Estimated by a model fitted to DFT

crystal & case & theory & remark & result \\
\hline
monoclinic HfO2 & extra C atom between lattice sites paired with interstitial F at nearest-neighbour distance & ML-predicted HSE06 & shallow levels aren't counted & position of the 0/-1 level above the VBM 3.37 eV \\
In0.5Ga0.5As, with In and Ga in alternate (001) planes (the real alloy is mostly random) & substitutional N on the As site with a vacant Ga site as its nearest neighbour & ML-predicted HSE06 & shallow levels aren't counted & position of the -1/-2 level above the VBM 0.25 eV \\